Machine-learning estimates, not calculations

Formula & Space group & Case & Theory & Remark & Result \\
\hline
cubic diamond (C) & - & Cl$_\text{i}$–C$_\text{i}$ complex & ML-predicted HSE06 & shallow levels aren't counted & (0/1−) level relative to the valence band maximum 3.82 eV \\
hexagonal La$_2$O$_3$ & - & Si$_\text{La}$–C$_\text{O}$ complex & ML-predicted HSE06 & shallow levels aren't counted & (7+/5+) level relative to the valence band maximum 2.12 eV \\
sinoite (Si$_2$N$_2$O) & - & Sc$_\text{Si}$–Mg$_\text{Si}$ complex & ML-predicted HSE06 & shallow levels aren't counted & (1+/0) level relative to the valence band maximum 0.36 eV \\
monoclinic Ga$_2$O$_3$ & - & Nb$_\text{Ga}$–Cl$_\text{O}$ complex & ML-HSE06 & shallow levels aren't counted & (3+/2+) level relative to the valence band maximum 2.39 eV \\
MgO & - & Zr$_\text{Mg}$–Y$_\text{Mg}$ complex & estimated HSE06 & shallow levels aren't counted & (3+/2+) level relative to the valence band maximum 4.22 eV \\
alpha-CaF$_2$ & - & Cr$_\text{i}$–La$_\text{Ca}$ complex & surrogate HSE06 & shallow levels aren't counted & (2+/1+) level relative to the valence band maximum 5.7 eV \\
4H-SiC & P63mc & Au on Si's site next to N on C's site & ML-HSE06 & shallow levels aren't counted & (0/1−) level relative to the valence band maximum 1.34 eV \\
tetragonal HfSiO$_4$ & I4$_1$/amd & Na$_\text{i}$–B$_\text{Hf}$ complex & ML-estimated HSE06 & shallow levels aren't counted & (1+/0) level relative to the valence band maximum 0.71 eV \\
B4 ZnO & - & B on Zn's site next to a vacancy of Zn & estimated HSE06 & shallow levels aren't counted & (1+/0) level relative to the valence band maximum 0.4 eV \\
AlN & - & Zn$_\text{Al}$–P$_\text{N}$ complex & ML-HSE06 & shallow levels aren't counted & (1+/0) level relative to the valence band maximum 1.29 eV \\
sapphire (Al$_2$O$_3$) & - & P$_\text{O}$–Mg$_\text{Al}$ complex & ML-HSE06 & shallow levels aren't counted & (5+/4+) level relative to the valence band maximum 0.26 eV \\
low quartz (SiO$_2$) & - & S$_\text{O}$–F$_\text{O}$ complex & estimated HSE06 & shallow levels aren't counted & (2+/1+) level relative to the valence band maximum 0.49 eV \\
baddeleyite-type HfO$_2$ & - & Sn$_\text{Hf}$–Mn$_\text{Hf}$ complex & estimated HSE06 & shallow levels aren't counted & (0/1−) level relative to the valence band maximum 1.87 eV \\
β-Si$_3$N$_4$ & - & C$_\text{i}$–Te$_\text{N}$ complex & ML-estimated HSE06 & shallow levels aren't counted & (1−/3−) level relative to the valence band maximum 5.66 eV \\
GaN & - & Zr$_\text{Ga}$–Hf$_\text{Ga}$ complex & estimated HSE06 & shallow levels aren't counted & (2+/1+) level relative to the valence band maximum 3.01 eV \\
ceria (CeO$_2$) & - & v$_\text{O}$–As$_\text{Ce}$ complex & ML-estimated HSE06 & shallow levels aren't counted & (1−/2−) level relative to the valence band maximum 3.2 eV \\
rhombohedral AlLaO$_3$ & - & Si$_\text{Al}$–Li$_\text{La}$ complex & ML-estimated HSE06 & shallow levels aren't counted & (1+/0) level relative to the valence band maximum 0.52 eV \\
cubic BAs & - & v$_\text{B}$–Sc$_\text{B}$ complex & ML-predicted HSE06 & shallow levels aren't counted & (1−/2−) level relative to the valence band maximum 1.24 eV \\
monoclinic ZnGaInO$_4$ & P2/m & O$_\text{i}$–Te$_\text{O}$ complex, an ordered alloy & surrogate HSE06 & shallow levels aren't counted & (4+/2+) level relative to the valence band maximum 0.47 eV \\
c-In$_2$O$_3$ & - & Si$_\text{O}$–Lu$_\text{In}$ complex & surrogate HSE06 & shallow levels aren't counted & (6+/4+) level relative to the valence band maximum 1.34 eV \\
zinc-blende BN & - & Li$_\text{i}$–v$_\text{B}$ complex & ML-estimated HSE06 & shallow levels aren't counted & (1−/2−) level relative to the valence band maximum 2.59 eV \\
monoclinic ZrHfO$_4$ & Pc & Re$_\text{Zr}$–Al$_\text{Hf}$ complex, an ordered alloy & ML-HSE06 & shallow levels aren't counted & (3+/2+) level relative to the valence band maximum 0.51 eV \\
2H-MoS2 & P63/mmc & F on S's site next to Zn on Mo's site & estimated HSE06 & shallow levels aren't counted & (1−/2−) level relative to the valence band maximum 0.76 eV \\
GaP & - & Mo$_\text{Ga}$–C$_\text{P}$ complex & ML-estimated HSE06 & shallow levels aren't counted & (0/1−) level relative to the valence band maximum 1.63 eV \\